Properties predicted by machine learning for known or invented materials (not simulated directly)

We ran ML-RPBE on the MgNi10Al9(2-10) surface (P1) and found that its adsorption energy of N by RPBE is -0.3 eV.

We ran ML-r2SCAN+rVV10 with HSE06 band edges on F-43m ZnSe(110) on P42/mnm SnO2(110) and found that its valence offset (film less substrate) is 2.3 eV.

When Sr3AuCo3Si2 (P-62m) is calculated with ML-r2SCAN, the plasma frequency is 1.9 eV.

We ran ML-r2SCAN+U on Pu and Li on each other's sites in LiPuF6 (R-3) (charge: 0) and found that its energy to exchange two nearby atoms is 3.2 eV.